Output of a DFT surrogate for materials that may not exist (not simulated directly).

Cmcm YSi(001) on P-3m1 MgBr2(0001) by ML-r²SCAN+rVV10 with HSE06 band edges (remark: this method failed a lab check) -> electron barrier height 0.3 eV
P4/mmm MnPt(001) on Fm-3m LiH(100) by ML-r²SCAN+rVV10 with HSE06 band edges (remark: this method failed a lab check) -> electron barrier height 1.0 eV
Pm-3m ScAl3(110) on Fm-3m SnF3(110) by ML-r²SCAN+rVV10 with HSE06 band edges (remark: this method failed a lab check) -> electron barrier height 1.0 eV
orthorhombic Pd7Se4(100)/cubic CdTe(110) by ML-r²SCAN+rVV10 with HSE06 band edges (remark: this method failed a lab check) -> electron barrier height 0.5 eV
cubic ZrC(100)/monoclinic Al2O3(100) by ML-r²SCAN+rVV10 with HSE06 band edges (remark: this method failed a lab check) -> electron barrier height 2.6 eV
tetragonal HfSiS(001)/cubic ScPtSb(100) by ML-r²SCAN+rVV10 with HSE06 band edges (remark: this method failed a lab check) -> electron barrier height 1.0 eV
orthorhombic Mo2C(010)/cubic BAs(110) by ML-r²SCAN+rVV10 with HSE06 band edges (remark: this method failed a lab check) -> electron barrier height 1.4 eV
cubic NiAl(110)/trigonal MgAl2C2(10-11) by ML-r²SCAN+rVV10 with HSE06 band edges (remark: this method failed a lab check) -> electron barrier height 1.8 eV
Pm-3m Ni3Si(111) on P-43m Cu3NbSe4(100) by ML-r²SCAN+rVV10 with HSE06 band edges (remark: this method failed a lab check) -> electron barrier height 0.8 eV
hexagonal WN(0001)/monoclinic HfO2(11-1) by ML-r²SCAN+rVV10 with HSE06 band edges (remark: this method failed a lab check) -> electron barrier height 1.7 eV
C15 NdPt2(111)/trigonal SiO2(10-11), fit 2 by ML-r²SCAN+rVV10 with HSE06 band edges (remark: this method failed a lab check; 4f levels left out) -> electron barrier height 2.8 eV
P-6m2 NbN(10-10) on Fm-3m LiF(100) by ML-r²SCAN+rVV10 with HSE06 band edges (remark: this method failed a lab check) -> electron barrier height 5.6 eV
cubic RhSi(110)/rhombohedral BaGeF6(10-10), fit 4 by ML-r²SCAN+rVV10 with HSE06 band edges (remark: this method failed a lab check) -> electron barrier height 2.3 eV
tetragonal MoO2(100)/cubic AgCl(100) by ML-r²SCAN+rVV10 with HSE06 band edges (remark: this method failed a lab check) -> electron barrier height 1.8 eV
orthorhombic CrB(021)/monoclinic AlNbO4(001) by ML-r²SCAN+rVV10 with HSE06 band edges (remark: this method failed a lab check) -> electron barrier height 0.8 eV
fcc Cu(111)/zircon-type HfSiO4(110) by ML-r²SCAN+rVV10 with HSE06 band edges (remark: this method failed a lab check) -> electron barrier height 2.4 eV
I4/mmm TiAl3(101) on I4/m Ga2Te5(121) by ML-r²SCAN+rVV10 with HSE06 band edges (remark: this method failed a lab check) -> electron barrier height 0.7 eV
α-Ga(111)/orthorhombic SrCaGe(001) by ML-r²SCAN+rVV10 with HSE06 band edges (remark: this method failed a lab check) -> electron barrier height 0.5 eV
Fm-3m Cu(111) on P-4m2 Si3Ge(112) [diamond structure (110)] by ML-r²SCAN+rVV10 with HSE06 band edges (remark: this method failed a lab check) -> electron barrier height 0.5 eV
tetragonal TiAl3(101)/cubic AgCl(110) by ML-r²SCAN+rVV10 with HSE06 band edges (remark: this method failed a lab check) -> electron barrier height 0.4 eV
bcc Cr(110)/cubic TiPtGe(110) by ML-r²SCAN+rVV10 with HSE06 band edges (remark: this method failed a lab check) -> electron barrier height 0.9 eV
Im-3m Mo(100) on R-3m Sr3P2O8(01-12) by ML-r²SCAN+rVV10 with HSE06 band edges (remark: this method failed a lab check) -> electron barrier height 2.6 eV
bcc Nb(110)/trigonal GeO2(10-11) by ML-r²SCAN+rVV10 with HSE06 band edges (remark: this method failed a lab check) -> electron barrier height 0.3 eV
C40 NbGe2(10-10)/orthorhombic Sb2Se3(100) by ML-r²SCAN+rVV10 with HSE06 band edges (remark: this method failed a lab check) -> electron barrier height 0.4 eV